- Ba6In3FeO11 (P-1): ML-DFT (r2SCAN) phonon free energy at 298 K -3 meV/atom
- Fe2Ge2La (I4/mmm, #139): ML-DFT (r2SCAN) phonon free energy at 298 K -24 meV/atom
- As2CaMgO7 (P-1, #2): ML-r²SCAN+U phonon free energy at 298 K 50 meV/atom
- HfTe2 (P-3m1): ML-r²SCAN+rVV10 phonon free energy at 298 K -57 meV/atom
- As2O7Si (P-1, #2): ML-DFT (r2SCAN) phonon free energy at 298 K 70 meV/atom
- AsKSr (I4mm, #107): ML-r²SCAN+rVV10 phonon free energy at 298 K -59 meV/atom
- Li2BO2(OH) (Pnma): ML-DFT (r2SCAN) phonon free energy at 298 K 116 meV/atom
- Nb4Re13Si4 (F-43m, #216): ML-DFT (r2SCAN) phonon free energy at 298 K -13 meV/atom
- CaMnO8P2 (P-3, #147): ML-r²SCAN+U phonon free energy at 298 K 69 meV/atom
- Cs2NaS9Sb3 (R32, #155): ML-r²SCAN+rVV10 phonon free energy at 298 K -32 meV/atom
- GeLi2O3 (Cc, #9): ML-DFT (r2SCAN) phonon free energy at 298 K 59 meV/atom
- CuMgSb (F-43m, #216): ML-DFT (r2SCAN) phonon free energy at 298 K -25 meV/atom
- W2Co2AlSb (I-42d): ML-DFT (r2SCAN) phonon free energy at 298 K 1 meV/atom
- CeLi4O4 (Cmcm, #63): ML-DFT (r2SCAN) phonon free energy at 298 K 48 meV/atom
- F8Na2PdSn (P-1, #2): ML-DFT (r2SCAN) phonon free energy at 298 K 9 meV/atom
- Ag2HgS2Se2Sn (C2, #5): ML-r²SCAN+rVV10 phonon free energy at 298 K -56 meV/atom
- Ca2GdNbO6 (I4/m, #87): ML-DFT (r2SCAN) phonon free energy at 298 K 26 meV/atom
- Hf2Cd2Cu4Sb2S11 (I4122): ML-DFT (r2SCAN) phonon free energy at 298 K -23 meV/atom
- MgCuSn (P-6m2): ML-r²SCAN+rVV10 phonon free energy at 298 K -33 meV/atom
- Ag2GeHgS2Te2 (C2, #5): ML-DFT (r2SCAN) phonon free energy at 298 K -57 meV/atom
- F6KLaTi (Cmme, #67): ML-r²SCAN+U phonon free energy at 298 K -2 meV/atom
- F6NiZr (P-1, #2): ML-r²SCAN+U phonon free energy at 298 K 14 meV/atom
- KLiTiF5 (P4/nmm): ML-r²SCAN+U phonon free energy at 298 K 13 meV/atom
- BiCr2CsO8 (P-3, #147): ML-DFT (r2SCAN) phonon free energy at 298 K 19 meV/atom